Every entry in this file is a machine-learned estimate of what the listed functional would return, not a calculated or measured result. Some random noise has been added.

We report the ML-predicted HSE06 incremental interstitial binding energy for the Fe interstitial trapped by a cluster of three B substituted next to a vacancy in silicon-I (remark: all defects neutral) as 2.9 eV.
Entry for one Cl atom in an interstitial position held at the GeV complex in diamond cubic silicon: ML-predicted HSE06 neutral-interstitial binding energy = 3.9 eV.
Result for the complex formed by a substitutional W impurity at the Ge site and a substitutional In impurity at the Ge site (WGe–InGe) in zinc-blende SiGe (#216, an ordered alloy), ML-predicted HSE06 level, association energy for neutral pair from neutral constituents (positive means attraction): about 0.54 eV.
The ML-predicted HSE06 functional places the binding energy of the complex (neutral defects, energy cost of separating the pair) for a defect pair of a Pt substitutional and a F substitutional in diamond cubic Si (Fd$\bar{3}$m) at 2.6 eV.
For reference, the ML-predicted HSE06 complex binding energy (> 0 is attractive) for neutral defects for a defect pair of substitutional bismuth on the germanium site and an interstitial palladium atom in zincblende SiGe (No. 216, an ordered alloy) is 0.31 eV.
Modelling Se on Si's site next to interstitial Ni in diamond cubic Si (Fd-3m) with ML-predicted HSE06, one finds that the binding energy (positive if they attract) (between neutral defects) is about 0.57 eV.
For the silver–hydrogen complex ($\mathrm{Ag_{Ge}}$–$\mathrm{H_{Ge}}$) in zinc-blende SiGe (an ordered alloy), the E$_{bind}$ (energy cost of separating the pair) for neutral defects at the ML-predicted HSE06 level of theory is about 1.18 eV.
Entry for a vacancy with three Ge and one Mg on neighbouring lattice sites in diamond cubic Si (Fd-3m) (remark: all defects neutral): ML-predicted HSE06 total vacancy-dopant binding energy = about 3.9 eV.
Based on ML-predicted HSE06, the complex binding energy (positive = bound) for neutral pair from neutral constituents for the beryllium–beryllium complex (Be<sub>Si</sub>–Be<sub>Si</sub>) in zinc-blende Si<sub>0.5</sub>Ge<sub>0.5</sub> (compositionally ordered alloy) is estimated at about 0.4 eV.
